Surrogate-model predictions

P63/mmc Mg(10-10) on P6/mmm ThIr5(11-21) was studied in ML-predicted r2SCAN+rVV10, where its work of separation equals 3.4 J/m^2.

the Co-terminated CoSi(111)/Zr(0001) interface was studied in ML-predicted r2SCAN+rVV10 (remark: this method has passed no lab check, and failed one on pairs that react), where its work of separation equals 4.2 J/m^2.

Within ML-predicted r2SCAN+rVV10, ScB2(0001)/CuAu3(100) is found to have a work of separation of 3.9 J/m^2.

Within ML-predicted r2SCAN+rVV10, R-3m RbNdS2(10-14) on I-4 InPS4(100) is found to have a work of separation of 0.4 J/m^2.

Within ML-predicted r2SCAN+rVV10, Ta2AlC(0001)/Ti3O(10-10) is found to have a work of separation of 4.3 J/m^2.

Within ML-predicted r2SCAN+rVV10, TaIrTe4(001)/LaRh(010) is found to have a work of separation of 1.2 J/m^2.

Mg(0001) on NaCl(110) (rock salt structure) was studied in ML-predicted r2SCAN+rVV10 (remark: this method failed a lab check: a work of adhesion's change between two substrates), where its work of separation equals 0.3 J/m^2.

Within ML-predicted r2SCAN+rVV10, Hf3AlN(010)/NaCl(110) (remark: this method failed a lab check: work of separation) is found to have a work of separation of 0.9 J/m^2.

TmAu(110)/GaF3(10-14) was studied in ML-predicted r2SCAN+rVV10 (remark: this method failed a lab check: work of separation), where its work of separation equals 2.4 J/m^2.

Within ML-predicted r2SCAN+rVV10, Co2FeAl(111)/PtS2(0001) (remark: this method failed a lab check: work of separation) is found to have a work of separation of 2.2 J/m^2.

Mg2Si(110)/Ga2Se3(010) was studied in ML-predicted r2SCAN+rVV10, where its work of separation equals 1 J/m^2.

TaO2(110)/Cs2PtCl6(100) was studied in ML-predicted r2SCAN+rVV10 (remark: this method failed a lab check: work of separation), where its work of separation equals 0.8 J/m^2.

Co2FeAl(100)/Ru5Si3(010) was studied in ML-predicted r2SCAN+rVV10, where its work of separation equals 4.1 J/m^2.

KLuS2(10-14)/Rb2S(110) was studied in ML-predicted r2SCAN+rVV10, where its work of separation equals 0.4 J/m^2.

P-4m2 CdZnTe2(001) [zincblende (100)] on I-4 ZnIn2Te4(100) was studied in ML-predicted r2SCAN+rVV10, where its work of separation equals 0.4 J/m^2.

Within ML-predicted r2SCAN+rVV10, R-3m RbSmSe2(0001) on F-43m GaN(110) is found to have a work of separation of 0.4 J/m^2.

ZnF2(110)/CoF2(100) was studied in ML-predicted r2SCAN+rVV10, where its work of separation equals 0.8 J/m^2.

Within ML-predicted r2SCAN+rVV10, Fm-3m Ir2P(100) on Fdd2 PtF4(010) (remark: this method failed a lab check: work of separation) is found to have a work of separation of 2.2 J/m^2.

Within ML-predicted r2SCAN+rVV10, TaSb2(20-1)/TaN(10-11) [P-6m2] is found to have a work of separation of 2.8 J/m^2.

Within ML-predicted r2SCAN+rVV10, Ti3InN(100)/WSi2(101) is found to have a work of separation of 3.5 J/m^2.

P-6m2 WC(10-10) on Pm-3m YbHg(110) was studied in ML-predicted r2SCAN+rVV10, where its work of separation equals 2.5 J/m^2.

Im-3m K(111) on P63/mmc Co(0001) was studied in ML-predicted r2SCAN+rVV10, where its work of separation equals 1.3 J/m^2.

Within ML-predicted r2SCAN+rVV10, hexagonal Co(10-11)/Co2FeAl(110) is found to have a work of separation of 4.9 J/m^2.

Within ML-predicted r2SCAN+rVV10, P4/nmm PrOI(001) on P-3m1 BaMg2Sb2(0001) is found to have a work of separation of 0.2 J/m^2.

CuInS2(110)/MgF2(100) was studied in ML-predicted r2SCAN+rVV10, where its work of separation equals 0.2 J/m^2.

Within ML-predicted r2SCAN+rVV10, TaGe2(10-11)/Zr(10-10) is found to have a work of separation of 3.8 J/m^2.

Within ML-predicted r2SCAN+rVV10, Fm-3m Pt(111) on P6422 TaSi2(10-10) is found to have a work of separation of 4.7 J/m^2.

Within ML-predicted r2SCAN+rVV10, P63/mmc MnSb(10-10) on Pnma LaInO3(001) (remark: this method failed a lab check: work of separation) is found to have a work of separation of 1.3 J/m^2.

Within ML-predicted r2SCAN+rVV10, the CaZrO3(001)/Sr(001) interface (remark: this method failed a lab check: a work of adhesion's change between two substrates) is found to have a work of separation of 0.8 J/m^2.

Ni3C(11-23)/TaNi3(010) was studied in ML-predicted r2SCAN+rVV10, where its work of separation equals 4.5 J/m^2.

Ru(0001) on C(0001) (graphite structure) was studied in ML-predicted r2SCAN+rVV10 (remark: this method failed its lab check), where its work of separation equals 0.8 J/m^2.

Ti2O3(11-20)/MnTe(10-10) was studied in ML-predicted r2SCAN+rVV10 (remark: this method failed a lab check: work of separation), where its work of separation equals 0.7 J/m^2.